Output of a DFT surrogate.

Crystal	Space group	Case	Theory	Remark	Result
Mg$_{2}$CdZnSe$_{4}$	I$\bar{4}$2m	(102)-oriented surface, from the bulk band edges	ML-r2SCAN+rVV10	-	valence band maximum below the vacuum level 6.29 eV
MoS$_{2}$(0001) (R3m)/BaZnO$_{2}$(10$\bar{1}$0) (P3$_{1}$21) heterointerface	-	-	ML-r2SCAN+rVV10 with HSE06 band edges	-	valence-band offset (MoS$_{2}$ minus BaZnO$_{2}$) 0.45 eV
VCoAl	P6$_{3}$/mmc	-	ML-r²SCAN	-	formation enthalpy -0.30 eV per atom
SnGe$_{7}$Te$_{8}$	R3m	$\mathrm{Co_{i}}$ center	an ML model of the study of a defect (r2SCAN+rVV10, against HSE06's band edges)	further charges may be stable	E$_{form}$ (mid-gap Fermi level, growth conditions favoring the defect) 1.93 eV
VCr$_{5}$Pt$_{6}$	Immm	-	ML-r²SCAN	-	estimated band-gap energy 0.00 eV
RuSb$_{2}$(110) (Pnnm)/Sm$_{2}$O$_{2}$S(01$\bar{1}$1) (P$\bar{3}$m1) heterointerface	-	-	ML-r2SCAN+rVV10 with HSE06 band edges	4f levels left out	valence-band offset (RuSb$_{2}$ minus Sm$_{2}$O$_{2}$S) 1.54 eV
amorphous B$_{0.78}$Ca$_{0.16}$Al$_{0.06}$O$_{1.42}$	-	-	ML-r2SCAN with HSE06's shift	a learned potential made the glass; this method failed a lab check	estimated band gap energy by the Tauc method 7.22 eV
PbZr0.25Hf0.75O3/KNbO3 on PbZr0.5Ti0.5O3(001)	-	-	an ML model of a dielectric-dependent hybrid+SOC	this method failed a lab check	conduction-band offset (KNbO$_{3}$ minus PbZr$_{0.25}$Hf$_{0.75}$O$_{3}$) -1.19 eV
BTa(PO$_{4}$)$_{2}$	C2/m	-	ML-r²SCAN	-	estimated band-gap energy 1.27 eV
Zr$_{9}$Zn$_{4}$Al	P4/mmm	Zn/Zr site exchange, charge: 0	ML-r²SCAN	-	swap energy ΔE$_{swap}$ for two nearby atoms 0.95 eV
In$_{0.9375}$Ga$_{0.0625}$As$_{0.875}$Sb$_{0.125}$/ZnTe interface (substrate: InAs(001))	-	-	ML-HSE06+SOC	this method failed a lab check	valence-band offset (In$_{0.9375}$Ga$_{0.0625}$As$_{0.875}$Sb$_{0.125}$ minus ZnTe) 0.23 eV
HgSr$_{2}$Tc$_{2}$O$_{7}$	I4/mmm	-	ML-HSE	-	estimated band-gap energy 2.26 eV
Ca$_{2}$Al$_{2}$Hf$_{2}$O$_{9}$	Pbcn	$\mathrm{Nb_{Hf}}$ center	ML-HSE	further charges may be stable	(0/1−) level relative to the valence band maximum 5.13 eV
cadmium orthosilicate	Pnma	(210)-oriented surface	ML-r²SCAN	-	valence band maximum below the vacuum level 6.71 eV
SiO$_{2}$(01$\bar{1}$1) (P3$_{2}$21) covered by Ti$_{2}$AlN(0001) (P6$_{3}$/mmc)	-	-	ML-r2SCAN+rVV10	this method failed a lab check	ideal work of separation 2.74 J/m^2
Zr$_{6}$AsS$_{4}$	P$\bar{6}$2m	-	ML-r²SCAN	-	estimated band-gap energy 0.00 eV
amorphous silicon aluminum boron oxynitride (Al/(Si+Al+B) = 0.26, B/(Si+Al+B) = 0.22, N/(N+O) = 0.15)	-	-	ML-r²SCAN	a learned potential made the glass	static relative permittivity ε$_{r}$ 5.07
Fm-3m ThN(111) on Fdd2 PtF4(010)	-	-	ML-r2SCAN+rVV10 with HSE06 band edges	this method failed a lab check	Schottky barrier Φ$_{n}$ 1.26 eV
Ag2GeOSe2	Cmc21	-	ML-r²SCAN	-	hole mass 1.16 m0
amorphous Al$_{0.37}$Sc$_{0.34}$Mg$_{0.29}$O$_{1.35}$	-	-	ML-r²SCAN	a learned potential made the glass	estimated bandgap energy with band tails included 3.99 eV
Rh(111) on CrB-structured TaB(111)	-	-	ML-r2SCAN+rVV10	this method failed a lab check	ideal work of separation 5.32 J/m^2
amorphous Ga$_{0.71}$Se$_{0.29}$	-	-	ML-r2SCAN with HSE06's shift	a learned potential made the glass; this method failed a lab check	estimated band gap energy by the Tauc method 0.93 eV
AgAtICl	Cc	-	ML-HSEsol	without LO-TO splitting	highest phonon wavenumber at q = 0 (without LO–TO splitting) 229 1/cm
I-42d AgAlSe2(110) on C2/c ZnSiO3(110)	-	-	ML-r2SCAN+rVV10	this method failed a lab check	ideal work of separation 0.97 J/m^2